Machine-learning estimates for real and hypothetical materials:

With ML-r²SCAN, we obtain for Y15Zn10Cu4Ag6 (R32) an ω$_{p}$ of 2.22 eV.
Calculations on LaV2CoTc2Ni9 (P63/mmc) with ML-r²SCAN yield an ω$_{p}$ of 2.14 eV.